Surrogate-model predictions

[ML-estimated DFT-HSE06] α-quartz silicon dioxide, (S_O–Y_Si) defect complex (remark: shallow levels aren't counted): trap level E_t − E_v (4+/3+) = 0.33 eV
[ML-predicted DFT-HSE06] gallium(III) nitride, (C_Ga–La_Ga) defect complex (remark: shallow levels aren't counted): trap level E_t − E_v (+/0) = 3.03 eV
[ML-predicted DFT-HSE06] monoclinic hafnium dioxide in P21/c, No. 14, (K_i–Li_i) defect complex (remark: shallow levels aren't counted): trap level E_t − E_v (2+/0) = 5.07 eV
[ML-DFT-HSE06] rutile TiO2 in P42/mnm, Nb on Ti's site next to S on O's site (remark: shallow levels aren't counted): trap level E_t − E_v (7+/5+) = 1.1 eV